ML estimates for known or invented materials

We ran ML-r2SCAN with HSE06 band edges on a Sn_Ga center in Ga2(SeO3)3 (P2_1/c, No. 14) (growth conditions most conducive to defect formation) (remark: further charges may be stable) and found that its formation energy with Fermi level at valence band top (charge 0) is 1.82 eV.
When MnSnRuO6 (P4_2nm, No. 102) is calculated with ML-r2SCAN+U, the estimated gap slope with log volume is -0.09 eV.
When P42/ncm AuI(001) on P63/mmc YSF(10-10) is calculated with ML-r2SCAN+rVV10 with HSE06 band edges, the conduction offset (film less substrate) is 0.35 eV.
We ran ML-r2SCAN+U shifted to the HSE06 gap on MgTiV(AsO4)3 (Cc, No. 9) and found that its refractive index at 589 nm is 1.89.